Estimates only: a machine-learned model predicted what each named method would give, and no value below is a calculation or measurement. Some random noise has been added.

Our estimated DFT-HSE06 estimate of the binding energy (positive if they attract) (between neutral defects) for the vacancy-zinc pair (v_{Ge}–Zn_{Si}) in zinc-blende SiGe (an ordered alloy) is 1.04 eV.
The estimated DFT-HSE06 number for the binding energy (positive if they attract) (between neutral defects) of a substitutional tungsten impurity at the germanium site paired with a substitutional fluorine impurity at the germanium site in zinc-blende Si0.5Ge0.5 (ordered alloy phase) is 1.44 eV.
The estimated DFT-HSE06 prediction for the binding energy Eb (> 0 is attractive) for neutral defects of Ca on Si's site next to interstitial W in zinc-blende SiGe (F-43m, an ordered alloy) is about 2.3 eV.
We consider a Nb dopant on a Ge site complexed with a Mn dopant on a Si site in zinc-blende SiGe (F4̄3m, no. 216, ordered alloy structure), for which the estimated DFT-HSE06 association energy (positive if bound) for neutral defects is 2.61 eV.
In this work, the binding energy (positive if bound) for neutral pair from neutral constituents for the complex formed by a substitutional lanthanum dopant and the zinc interstitial (La_Si–Zn_i) in diamond cubic Si (Fd-3m) at the estimated DFT-HSE06 level is 2.8 eV.
